Machine-learning estimates, not calculations

Crystal, Theory, Remark, Work of separation [J/m²]
NbN(10-11) [P-6m2] on top of MoO₃(100) [Pnma], ML-estimated r2SCAN+rVV10, this method failed a lab check: work of separation, 3.35
NbPd₃(112) [I4/mmm] on top of MoSe₂(0001) [P6₃/mmc], ML-estimated r2SCAN+rVV10, this method failed a lab check: work of separation, 1.24
P6/mmm YSi2(11-20) on Pm-3m LaCd(110), ML-estimated r2SCAN+rVV10, -, 2.01
NiSi₂(110) [Fm-3m] on top of Mg(0001) [P6₃/mmc], ML-estimated r2SCAN+rVV10, -, 1.67
Fd-3m Ge(111) on Fmmm Cs2P3(111), ML-estimated r2SCAN+rVV10, -, 0.51
LaPb₃(110) [Pm-3m] on top of Mo₃Te₄(10-11) [R-3], ML-estimated r2SCAN+rVV10, -, 1.3
TiSi(110) [Pnma] on top of PdCoO₂(01-15) [R-3m], ML-estimated r2SCAN+rVV10, -, 3.71
Nb₃Se₄(10-10) [P6₃/m] on top of Li₂CeP₂(0001) [P-3m1], ML-estimated r2SCAN+rVV10, this method failed a lab check: work of separation, 1.04
P-421m BaTe3(100) on Pnma BaCl2(001), ML-estimated r2SCAN+rVV10, -, 0.31
Im-3m V(111) on P-421m BaSe3(100), ML-estimated r2SCAN+rVV10, this method failed a lab check: work of separation, 4.23
Ti-ended Mn5Si3-structured Ti₅Si₃(0001)–Al(001) interface, ML-estimated r2SCAN+rVV10, "this method has passed no lab check, and failed one on pairs that react", 3.05
PdGe(011) [Pnma] on top of RbI(100) [Fm-3m], ML-estimated r2SCAN+rVV10, this method failed a lab check: work of separation, 0.35